Output of a DFT surrogate (not first-principles results).

a Pnma SrCaGe (001)/Cmcm Pd3Te2 (110) junction, lattice match 3 was studied in ML-r2SCAN+rVV10 (remark: this method failed a lab check), where its separation work equals 2.05 J/m^2.
Within ML-r2SCAN+rVV10, a Fd-3m YIr2 (100)/Pnma SrZrO3 (101) junction (remark: this method failed a lab check) is found to have a separation work of 2.39 J/m^2.
I4/mcm Ta2Si(112) on Fm-3m CaSe(100), fit 2 was studied in ML-r2SCAN+rVV10 (remark: this method failed a lab check), where its separation work equals 1.23 J/m^2.
Within ML-r2SCAN+rVV10, a Pa-3 RuS2 (100)/P42/mnm GeO2 (100) junction (remark: this method failed a lab check) is found to have a separation work of 0.78 J/m^2.